Values estimated by a neural network for possibly hypothetical materials (not calculations)

## BaOsIrO7 (No. 4), (001) face
ML-DFT-r2SCAN results
VBM depth below vacuum: 6.03 eV

## glassy Al0.45Mg0.28Si0.27O1.5
ML-r2SCAN+rVV10 results
remark: a learned potential made the glass
ΔE_form: -3.08 eV per atom

## interface between Y5Sn3 and N-terminated diamond(100)
ML-r2SCAN with HSE06 band edges results
remark: this method failed a lab check
Schottky barrier height for electrons: 3.49 eV

## BiScO3/KTa0.25Nb0.75O3 on BiScO3(001)
an ML model of a dielectric-dependent hybrid+SOC results
remark: this method failed a lab check
valence-band offset (first layer minus the second layer): 0.56 eV

## UPrC2 (No. 166), (10-14) face
ML-DFT-r2SCAN results
workfunction: 2.40 eV

## PbTiO2 (Cmcm)
ML-r2SCAN+U results
remark: without LO-TO splitting
top zone-centre optical mode: 647 1/cm

## H-doped Ru at 600 K
ML-DFT-r2SCAN results
Gibbs free energy of grain boundary segregation: -0.50 eV

## glassy Sc0.59Si0.35Mg0.06O1.65
ML-DFT-r2SCAN results
remark: a learned potential made the glass
energy of formation per atom: -3.34 eV per atom